Machine-learning estimates, not calculations

monoclinic hafnium oxide, silicon–vacancy defect pair (Si_O–V_O) by ML-HSE06 hybrid DFT (remark: shallow levels aren't counted) -> trap level Et − Ev (-2/-3) 5.66 eV
beta-Si3N4 (P63/m), P on N's site next to Zr on Si's site by ML-estimated HSE06 hybrid DFT -> complex binding energy for (P_N-Zr_Si)[-2] formed from P_N[0] + Zr_Si[-2] (energy cost of separating the pair) 0.62 eV
diamond cubic Si (Fd-3m), Al on Si's site next to Fe on Si's site by ML-predicted HSE06 hybrid DFT (remark: shallow levels aren't counted) -> trap level Et − Ev (0/-1) 0.9 eV
rutile tin dioxide, manganese–sodium defect pair (Mn_Sn–Na_i) by ML-HSE06 hybrid DFT (remark: shallow levels aren't counted) -> trap level Et − Ev (+2/+1) 0.66 eV
m-zirconia, defect pair of zirconium-site magnesium and vanadium in an interstitial position by ML-predicted HSE06 hybrid DFT -> complex binding energy for Fermi energy at mid-gap (energy cost of separating the pair) 1.96 eV
wurtzite GaN (P63mc), Cd on Ga's site next to W on Ga's site by ML-predicted HSE06 hybrid DFT -> complex binding energy for (Cd_Ga-W_Ga)[+1] formed from Cd_Ga[-1] + W_Ga[+2] (energy cost of separating the pair) 1.09 eV
α-Al2O3 (R-3c), Al on O's site next to Fe on Al's site by surrogate HSE06 hybrid DFT -> complex binding energy for (Al_O-Fe_Al)[+2] formed from Al_O[+2] + Fe_Al[0] (energy cost of separating the pair) 3.21 eV
diamond-cubic Ge (Fd-3m), N on Ge's site next to interstitial Ni by estimated HSE06 hybrid DFT -> complex binding energy for Fermi energy at mid-gap (energy cost of separating the pair) 0.78 eV